Properties predicted by machine learning for materials that may not exist (not calculations):

the amorphous Ta0.9Si0.1O2.45/1L MoS2 insulator-semiconductor interface was studied in ML-r2SCAN with hybrid band edges (remark: a learned potential made the glass; this method failed a lab check), where its conduction band step from MoS2 to Ta0.9Si0.1O2.45 equals 1.12 eV.

Within ML-r2SCAN with hybrid band edges, the amorphous Be0.6Ge0.4O1.4/GaN insulator-semiconductor interface (remark: a learned potential made the glass; this method failed a lab check) is found to have a conduction band step from GaN to Be0.6Ge0.4O1.4 of 1.84 eV.

the amorphous Zr0.6Ga0.4O1.54N0.17/4H-SiC insulator-semiconductor interface was studied in ML-r2SCAN with hybrid band edges (remark: a learned potential made the glass; this method failed a lab check), where its conduction band step from 4H-SiC to Zr0.6Ga0.4O1.54N0.17 equals 0.23 eV.

Within ML-r2SCAN with hybrid band edges, the amorphous La0.6Tb0.4O0.91N0.39/3C-SiC insulator-semiconductor interface (remark: a learned potential made the glass; this method failed a lab check; 4f levels left out) is found to have a conduction band step from 3C-SiC to La0.6Tb0.4O0.91N0.39 of 1.39 eV.